Crystal, Space group, Method, Clamped-ion dielectric permittivity ε(∞)
Lu2MgCr2O10, "P2_1, #4", ML-r2SCAN, 4.0